These calculated values have been blurred a little, so none is exact.

According to approximate r2SCAN meta-GGA, the relative energy of the most stable configuration found at 3.45 Å separation (q = 0, closest pair set to zero) for the Al_Ge-F_O associate in tetragonal germanium dioxide equals about 0.33 eV.
Density functional theory with approximate HSE06 + spin-orbit coupling puts the ΔE_seg (bulk reference) for the S-doped a-Ti0.50Si0.50/Si contact (sample 1, dopant on Si site 9 in the film, coordination 6 Ti + 3 Si) at about -2.7 eV.
Evaluating the conduction band offset E_c(Al0.125Ga0.875P) − E_c(AlAs0.5P0.5) for the AlP0.5As0.5/Ga0.875Al0.125P heterojunction, pseudomorphic on AlP(001) with approximate HSE06 + spin-orbit coupling gives 0.4 eV.
In the case of interfacial Ge occupying Ga or In lattice sites in the In0.5Ga0.5As/InP(001) heterostructure (2D concentration of 1.43×10¹⁴ atoms per cm²), the energy of segregation to the interface from within InP from approximate r2SCAN meta-GGA is about -0.15 eV.
We report the approximate r2SCAN meta-GGA ΔE_seg per defect for a Σ3(111) twin boundary in Rh with Cl occupying interstitial position 1 as about -1.95 eV.
When interfacial P-site Se in the In0.5Al0.5P/In0.5Ga0.5P(001) heterostructure (2D concentration of 1.55×10¹⁴ atoms per cm²) is treated with approximate r2SCAN meta-GGA, the energy of segregation to the interface from within In0.5Al0.5P is -0.01 eV.
We consider Pd interstitial migration in molybdenum disulfide (P63/mmc, bulk 2H, q = 0), for which the approximate HSE06 hybrid DFT (0 0 1) in-plane migration barrier is about 0.45 eV.
At the approximate HSE06 hybrid DFT level, the metastable trap depth E_c − E_t (2+/+) for the Hf_Al-N_O associate in rhombohedral perovskite lanthanum aluminate is about 3.6 eV.
The short answer is that the approximate PBE0 trap level E_t − E_v (+/0) for the La_Hf-Nb_Hf associate in monoclinic hafnium oxide is 0.90 eV.
